Estimates, from a fitted model

# ML-estimated electron work function [eV]; ML-estimated thermal conductivity κ [W m⁻¹ K⁻¹]; ML-estimated atomic volume [Å³]
AgGeICl6 is 5.91, 0.498, 28.4
NdP₆ (Pm3̄m, No. 221) is 4.03, 3.55, 20.6
Ca₃NiN is 2.58, 17.6, 21.5
VGa₂ (P6₄22, No. 181) is 4.53, 5.01, 15.12
Ni₀.₆Ru₀.₄ is 5.09, 53, 12.12
TlBi₀.₄₄Sb₀.₅₆Te₂ is 4.76, 0.79, 33.2
EuTe₀.₉Se₀.₁Cl is 4.29, 1.08, 28.4
SnBr₃ is 5.01, 0.63, 34.6
GaGeS is 5.11, 11.0, 22.0
MgC₂(ON)₂ is 5.26, 5.9, 10.61
Sr₃BCNCl₂ is 3.12, 1.99, 21.8
tin ditelluride is 5.13, 1.66, 31.5
SbTeBr is 5.12, 1.04, 31.8
fluorine (Im3̄m, No. 229) is 6.49, 2.80, 15.47
Mg₀.₅Yb₀.₅B₅.₈₆ is 3.79, 15.5, 8.74
Ce₂SnH₂Se₄ is 3.70, 1.08, 22.7